Si (100) [Fd3̄m] on AlInAs₂ (100) [P4̄m2] [zincblende (110)]; ML-r2SCAN+rVV10 with HSE06 band edges; barrier height for holes going from Si to AlInAs₂: 0.3 eV
monoclinic Ga₂O₆SiSr (C2/c, no. 15), evaluated at temperature T = 300 K; ML-r²SCAN; lattice contribution to thermal conductivity in the isotopically pure limit: 2.4 W m-1 K-1
Hf(0001) on NbC(001) (rock salt structure); ML-r2SCAN+rVV10 (remark: this method failed a lab check); interfacial work of separation: 3.7 J/m^2
Ba8Ta14WTcO48 (P312); ML-r²SCAN; compression modulus: 94 GPa
orthorhombic B₂GdO₁₀Ti₃ (Cmcm, no. 63); ML-PBEsol; intrinsic resistivity at 300 K: 88 μΩ·cm
(ZrO₂)₀.₉₆(SiO₂)₀.₀₄ glass; ML-r²SCAN (remark: a learned potential made the glass); low-frequency dielectric constant: 23
Ibam SiS2(010) on Pca21 HfO2(110); ML-r2SCAN+rVV10 with HSE06 band edges; barrier height for holes going from SiS₂ to HfO₂: -0.2 eV
monolayer WSi2N4 on Ta2Se; ML-r2SCAN+rVV10; Wad (unrelaxed): 0.3 J/m^2
LiPmSmGa (P4mm), Pm and Sm on each other's sites, charge: 0; ML-r²SCAN; site-exchange energy for two neighboring atoms: -0.1 eV
Ti3Fe5As4 (Pm); ML-r²SCAN; ħω_p: 1.2 eV
CaMgS2 (I41/amd), (112) surface; ML-r²SCAN; ionization potential: 5.3 eV
orthorhombic Al₂BeN₄Si (Pna2₁, no. 33); ML-r²SCAN; mh*: 1.7 m_0
triclinic As₂O₂₂Pb₄SrW₄ (P1̄, no. 2); ML-r²SCAN; modulus of rigidity: 29 GPa
orthorhombic CrO₄₈Si₂₃ (Immm, no. 71); ML-r²SCAN; modulus of rigidity: 178 GPa
Al₀.₁₈₇₅Ga₀.₈₁₂₅As₀.₈₁₂₅P₀.₁₈₇₅/In₀.₉₃₇₅Ga₀.₀₆₂₅As₀.₈₇₅P₀.₁₂₅, pseudomorphic on Si₀.₂₅Ge₀.₇₅(001); ML-HSE06 with spin–orbit coupling (remark: this method failed a lab check); barrier height for holes going from Al₀.₁₈₇₅Ga₀.₈₁₂₅As₀.₈₁₂₅P₀.₁₈₇₅ to In₀.₉₃₇₅Ga₀.₀₆₂₅As₀.₈₇₅P₀.₁₂₅: -0.5 eV
monoclinic C₁₄H₁₆CdN₂Br₆S (C2/c, no. 15); ML-r2SCAN+rVV10; ΔEf: -0.2 eV atom⁻¹
monoclinic Ge₂Sr₂Te₅ (P2₁/c, no. 14), fluorine atom occupying a tellurium lattice site; ML-r2SCAN+rVV10 with HSE06 band edges (remark: further charges may be stable); E(+1/0) - E_VBM: 0.8 eV
monoclinic In₂NiO₆Sr₂ (C2/m, no. 12); ML-r2SCAN+U; mh*: 4 m_0
rhombohedral Al₈Au₄O₃Si₃Y₄ (R3̄m, no. 166); ML-r²SCAN; ΔEf: -1.3 eV atom⁻¹
trigonal CdInPS (P3m1, no. 156), pair of Cd_P and P_Cd antisite defects, charge: 0; ML-r2SCAN+rVV10; site-exchange energy for two neighboring atoms: 3.1 eV
tetragonal IrO₅Y₂ (P4̄m2, no. 115); ML-r2SCAN+rVV10; compression modulus: 164 GPa
In₂₃Si₃₉S₃₈ glass; ML-r2SCAN+rVV10 (remark: a learned potential made the glass); ΔE_form: -0.3 eV atom⁻¹
orthorhombic Cu₂O₂SSe₃Sr₂Y₂ (Cmcm, no. 63); ML-r²SCAN; average electron effective mass: 0.6 m_0
tetragonal La₂NiO₄ (I4₁md, no. 109), nickel vacancy diffusion, ion charge: 2, path: the easiest; ML-r2SCAN+U on a learned potential's paths; activation energy for migration: 3.5 eV